Machine-learning estimates, not calculations

According to ML-r2SCAN meta-GGA, Sn interstitial migration in cuprite Cu$_{2}$O (4+ charge state) has a migration barrier of 1.05 eV. According to ML-predicted HSE06 hybrid DFT, a Mg$_\text{Zr}$-Zr$_\text{i}$ pair in monoclinic ZrO$_{2}$ has a binding energy (positive if they attract) (Mg_Zr(-2) + Zr_i(+4) → Mg_Zr–Zr_i(+2)) of 2.94 eV. At the ML-estimated HSE06 hybrid DFT level, Al on Hf's site next to interstitial Li in HfO2 (space group Pca21) shows a binding energy (positive if they attract) (Fermi level at the conduction band's bottom) of 0.28 eV. According to ML-estimated r2SCAN meta-GGA, S migration by the vacancy mechanism in SiC (space group P63mc) (4H, on C's site, paired with a vacancy of C, charge -2) has a migration barrier of 4.11 eV. According to ML-estimated HSE06 hybrid DFT, Fe interstitial migration in zinc-blende ZnTe (neutral charge state) has a migration barrier of 0.53 eV. According to surrogate HSE06 hybrid DFT, a B$_\text{Sn}$-N$_\text{i}$ pair in rutile SnO$_{2}$ (space group P4$_{2}$/mnm) has a binding energy (positive if they attract) (B_Sn(-1) + N_i(0) → B_Sn–N_i(-1)) of 1.17 eV. At the surrogate HSE06 hybrid DFT level, a Ba$_\text{Al}$-Cu$_\text{i}$ pair in α-Al$_{2}$O$_{3}$ (remark: shallow levels aren't counted) shows a transition level above valence band (+4/+3) of 0.3 eV. At the ML-HSE06 hybrid DFT level, Mo interstitial migration in zinc-blende InP (1+ charge state) shows a migration barrier of 1.18 eV.